Crystal, Symmetry, Case, Theory, Remark, Result
glassy Zr30Ge3.3O66.7, -, -, ML-r²SCAN+rVV10, a learned potential made the glass, formation energy E_f -3.5 eV/atom
ScHBrCl, "P63mc, #186", -, ML-HSE06, -, predicted band-gap energy 4.0 eV
Mg8Cd2SeS9, "P3m1, #156", Tl-for-Cd substitution, ML-HSE06, further charges may be stable, (−/0) defect level above the top of the valence band 1.9 eV
Rb3EuSi3O8(OH)2, Pnma, -, ML-HSE06, -, predicted band-gap energy 3.7 eV
ZnTe, P63mc, "Te migration by the vacancy mechanism, charge: -2, path: the easiest", ML-HSE06 on a learned potential's paths, -, migration energy 1.7 eV
NbAl2C3, "R3m, #160", -, ML-PBEsol, -, bulk modulus B_0 196 GPa
Sr2CuGe3, "Fmmm, #69", -, "ML-r²SCAN, quasi-harmonic to first order", -, α_V/3 at 300 K (r2SCAN) 14 ppm/°C
Ho3GaO6, "R-3, #148", -, ML-r²SCAN, -, shear elastic modulus 68 GPa
MgS (100)/monoclinic HfZrO4 (001) [ferroelectric hafnia (100)] junction, -, -, ML-r²SCAN+rVV10 with HSE06 band edges, -, ΔE_v (MgS relative to HfZrO4) 1.8 eV
interface between Sr (111) and X1 oxyorthosilicate-structured La2SiO5 (100), -, -, ML-r²SCAN+rVV10, this method failed a lab check, ideal work of separation (W_sep) 0.9 J/m2
Tb2SiO5, P-1, "(001) surface, from the bulk band edges", ML-HSE06, 4f levels left out, valence band maximum below the vacuum level 6.7 eV
NaLi3TiO4, I41/a, Ti vacancy, ML-HSE06, further charges may be stable, (0/+) defect level above the top of the valence band 2.1 eV